All results below come from a machine-learned surrogate that estimates what the named method would give; none is a calculation or measurement. Some random noise has been added.

With exchange and correlation described by estimated r2SCAN meta-GGA, the energy of segregation (dopant at the optimal interface site minus dopant in the semiconductor) for substitutional Al sitting between the VIr film and the Si (111) surface (remark: an idealized interface) is -1.68 eV.
The value we adopt for the estimated r2SCAN meta-GGA dopant segregation energy (best interface site relative to the semiconductor interior, negative if the interface is preferred) of an extra vanadium atom between lattice sites at the interface that Ge (111) forms with NbO (relaxed from COD 1010410) (remark: an idealized interface) is about -4.2 eV.
Based on estimated HSE06 hybrid DFT, the complex binding energy for neutral defects (energy cost of separating the pair) for a Na–Cl defect pair (Na_i–Cl_i) in CdTe is estimated at about 1.4 eV.
If you need the binding energy of the complex (energy released on pairing) for neutral defects for Sc on Ga's site next to interstitial Mn in zinc-blende GaSb (F-43m), estimated HSE06 hybrid DFT gives 1.34 eV.
The estimated r2SCAN meta-GGA number for the relaxed work of separation of rock salt-type CaO (001) covered first with 3.5 Al atoms per square nanometre and then with Pd (001) (remark: not checked against measurements) is about 1.58 J m-2.
Evaluating the binding energy (cost of moving the two defects far apart, all species neutral) for one Hf atom adsorbed on the sheet with F on the Se sublattice as its nearest neighbour in ML WSe2 with estimated HSE06 hybrid DFT gives 3.25 eV.
Based on estimated r2SCAN meta-GGA, the segregation energy per dopant atom for an interface between Y3Ge5 (AlB2 type with ordered vacancies) and Si (111) containing a single Ga atom replacing Si (remark: an idealized interface) is estimated at -0.3 eV.
Applied to a vacancy decorated with two Zn on adjacent substitutional sites in Si-I after capturing interstitial O (remark: all defects neutral), estimated HSE06 hybrid DFT gives the stepwise interstitial binding energy as 2.7 eV.
The estimated HSE06 hybrid DFT value of the pairing energy for neutral defects (positive means attraction) for a defect pair of a silicon-site vacancy and a substitutional selenium impurity at the silicon site in zinc blende SiGe (alloy in an ordered configuration) is 2.3 eV.
The estimated HSE06 hybrid DFT number for the binding energy E_b (isolated defects minus complex) for neutral pair from neutral constituents of Sc on Ge's site next to interstitial Li in zinc-blende SiGe (F-43m, an ordered alloy) is 1.04 eV.
System: a single Nb interstitial sitting between the Ru film and the Si (110) surface (remark: an idealized interface); functional: estimated r2SCAN meta-GGA; segregation energy (best interface site versus semiconductor bulk, negative values favour pile-up): -2.8 eV.
[estimated HSE06 hybrid DFT] The binding energy of the complex for neutral pair from neutral constituents (> 0 is attractive) for a W–Cu defect pair (W_Ge–Cu_i) in zinc-blende Si0.5Ge0.5 (modeled as an ordered alloy) is 2.7 eV.
We report the estimated HSE06 hybrid DFT pair binding energy (neutral pair from neutral constituents, isolated defects minus complex) for the Co–B complex (Co_i–B_i) in monoclinic ZrO2 as 0.6 eV.
Estimated r2SCAN meta-GGA interfacial segregation energy for substitutional Te at the plane of contact between amorphous Ta0.9Nb0.1O2.5 and Si (001) (remark: an idealized interface; a learned potential made the glass): about -1.7 eV.
